Estimated by a model fitted to DFT

* β′-NbRu (110)/tetragonal CoPt (001) junction: estimated r2SCAN+rVV10 work of separation 5.55 J/m^2
* hexagonal YCu₅ (10-10)/cubic ScSb (100) junction: estimated r2SCAN+rVV10 work of separation 1.7 J/m^2
* Rh (001) on a Mo₂B (101) substrate: estimated r2SCAN+rVV10 (remark: this method has passed no lab check, and failed one on pairs that react) work of separation 5.65 J/m^2
* Fm-3m Rh(100) on R-3 BaSnF6(01-12): estimated r2SCAN+rVV10 (remark: this method failed a lab check: work of separation) work of separation 0.58 J/m^2
* Pd (111) on a Bi₂O₃ (010) substrate: estimated r2SCAN+rVV10 (remark: this method failed a lab check: a work of adhesion's change between two substrates) work of separation 1.03 J/m^2
* cubic Ba₃SnO (111)/α-Al (100) junction: estimated r2SCAN+rVV10 work of separation 1.44 J/m^2
* α-Ga (001)/hexagonal LiO (10-10) junction: estimated r2SCAN+rVV10 (remark: this method failed a lab check: work of separation) work of separation 0.48 J/m^2
* Ce (001) on a Mo-ended Mo₃Si (110) substrate: estimated r2SCAN+rVV10 (remark: this method has passed no lab check, and failed one on pairs that react) work of separation 3.86 J/m^2
* tetragonal Fe₂B (001)/cubic K₂PtCl₆ (100) junction: estimated r2SCAN+rVV10 (remark: this method failed a lab check: work of separation) work of separation 0.44 J/m^2
* L12 ScRh₃ (110)/hexagonal WC (10-10) junction: estimated r2SCAN+rVV10 work of separation 4.73 J/m^2
* R-3m TlBiTe2(0001) on R-3m Bi2Te2Se(0001): estimated r2SCAN+rVV10 work of separation 0.31 J/m^2
* monoclinic Sr₂Ru₃O₁₀ (10-1)/tetragonal AlGaAs₂ (001) [zincblende (100)] junction: estimated r2SCAN+rVV10 (remark: this method failed a lab check: work of separation) work of separation 1.92 J/m^2
* P6222 NbSi2(10-10) on P6/mmm ThNi2(10-11): estimated r2SCAN+rVV10 work of separation 3.63 J/m^2
* rhombohedral B₁₃C₂ (0001)/monoclinic Pt₃Si (11-1) junction: estimated r2SCAN+rVV10 work of separation 4.43 J/m^2
* orthorhombic FeB (001)/rhombohedral ZnPtF₆ (01-12) junction: estimated r2SCAN+rVV10 (remark: this method failed a lab check: work of separation) work of separation 1.67 J/m^2
* cubic NbC (100)/cubic RbCl (110) junction: estimated r2SCAN+rVV10 (remark: this method failed a lab check: work of separation) work of separation 0.41 J/m^2
* CrB-type TaB (001)/cubic KCl (110) junction: estimated r2SCAN+rVV10 (remark: this method failed a lab check: work of separation) work of separation 0.78 J/m^2
* α-SeO₂ (100)/rhombohedral MgPdF₆ (0001) junction: estimated r2SCAN+rVV10 work of separation 0.18 J/m^2
* I41/amd LuPO4(100) on Cmc21 Ag2GeS3(010): estimated r2SCAN+rVV10 work of separation 0.34 J/m^2
* Zr (0001) on a B-ended TaB₂ (0001) substrate: estimated r2SCAN+rVV10 (remark: this method has passed no lab check, and failed one on pairs that react) work of separation 6.55 J/m^2
* P4/mmm MnPt(001) on R-3m NaYS2(0001): estimated r2SCAN+rVV10 (remark: this method failed a lab check: work of separation) work of separation 0.68 J/m^2
* P63/mmc Cd(0001) on Pm-3m YB6(111): estimated r2SCAN+rVV10 work of separation 0.92 J/m^2
* monoclinic NbAs₂ (20-1)/hexagonal Ho (10-11) junction: estimated r2SCAN+rVV10 work of separation 3.32 J/m^2
* R-3m Bi4Se3(0001) on I41/amd YSi2(103): estimated r2SCAN+rVV10 work of separation 0.54 J/m^2